Machine-learning estimates for possibly hypothetical materials (not calculations):

Sc$_{20}$Ge$_{3}$Te$_{3}$S (space group P6$_{3}$/mcm) was studied in ML-r2SCAN, where its imaginary part of the dielectric function at 633 nm equals 16.

Within ML-r2SCAN, BaMnAl$_{4}$Co$_{5}$Ag$_{2}$ (space group C2/m) is found to have an imaginary part of the dielectric function at 633 nm of 17.

BaLa2Mg2In10Pd (space group Immm) was studied in ML-r2SCAN, where its imaginary part of the dielectric function at 633 nm equals 26.

Within ML-r2SCAN+rVV10, Sr$_{3}$ScSe$_{4}$ (space group Cmmm) is found to have an imaginary part of the dielectric function at 633 nm of 1.

Within ML-r2SCAN, Mg$_{2}$Ta$_{3}$Mo$_{3}$Ru$_{8}$ (space group Pmmm) is found to have an imaginary part of the dielectric function at 633 nm of 33.

Tl2Mo3W3S6 (space group Pm) was studied in ML-r2SCAN+rVV10, where its imaginary part of the dielectric function at 633 nm equals 10.

TiMnFe$_{2}$ (space group Cmm2) was studied in ML-r2SCAN, where its imaginary part of the dielectric function at 633 nm equals 24.

Ti3ZnC2 (space group P63/mmc) was studied in ML-r2SCAN, where its imaginary part of the dielectric function at 633 nm equals 12.

ScHfRh$_{2}$ (space group Fm$\bar{3}$m) was studied in ML-r2SCAN, where its imaginary part of the dielectric function at 633 nm equals 9.

Ta$_{2}$GaAl (space group I4/mmm) was studied in ML-r2SCAN, where its imaginary part of the dielectric function at 633 nm equals 19.

Y$_{2}$RhSe (space group R$\bar{3}$m) was studied in ML-r2SCAN, where its imaginary part of the dielectric function at 633 nm equals 11.

Within ML-r2SCAN, LuNiGe (space group P6$_{3}$/mmc) is found to have an imaginary part of the dielectric function at 633 nm of 14.

Within ML-r2SCAN, Pd2Pt4Ag (space group C2/m) is found to have an imaginary part of the dielectric function at 633 nm of 21.

Li$_{4}$SnSb (space group P4/mmm) was studied in ML-r2SCAN, where its imaginary part of the dielectric function at 633 nm equals 4.

Within ML-r2SCAN, BaIn$_{4}$Te$_{2}$Pd$_{14}$ (space group I422) is found to have an imaginary part of the dielectric function at 633 nm of 18.

ZrIn$_{5}$ (space group Cmmm) was studied in ML-r2SCAN, where its imaginary part of the dielectric function at 633 nm equals 32.

Within ML-r2SCAN, TiNbFe2CoSi (space group Cmc21) is found to have an imaginary part of the dielectric function at 633 nm of 28.

Ti5VRu4 (space group P4/mmm) was studied in ML-r2SCAN, where its imaginary part of the dielectric function at 633 nm equals 33.

La$_{3}$IrRu$_{2}$In$_{3}$ (space group P$\bar{6}$2m) was studied in ML-r2SCAN, where its imaginary part of the dielectric function at 633 nm equals 21.

Ba$_{2}$RuIr$_{3}$Sn$_{4}$ (space group P$\bar{4}$m2) was studied in ML-r2SCAN, where its imaginary part of the dielectric function at 633 nm equals 17.

HfPd2Zn3 (space group P6/mmm) was studied in ML-r2SCAN, where its imaginary part of the dielectric function at 633 nm equals 12.

Sr8N5Te (space group I-4) was studied in ML-r2SCAN+rVV10, where its imaginary part of the dielectric function at 633 nm equals 0.

Ce$_{2}$Pt$_{5}$Si$_{4}$ (space group Fmmm) was studied in ML-r2SCAN, where its imaginary part of the dielectric function at 633 nm equals 15.

Within ML-r2SCAN, YbPd$_{12}$ (space group Fm$\bar{3}$m) is found to have an imaginary part of the dielectric function at 633 nm of 17.